Surrogate-model predictions

ML-r²SCAN+rVV10 predicts that the trigonal Ti3O(10-10)/tetragonal Ag4SiO4(110) interface (remark: this method failed a lab check: work of separation) has a work per unit area to separate the interface into two free surfaces of 3.8 J m-2.